| Compound | Symmetry | Method | Cohesive energy [eV/atom] |
|---|---|---|---|
| Cu$_{4}$AlSi | #63 | ML-r2SCAN | 4.07 |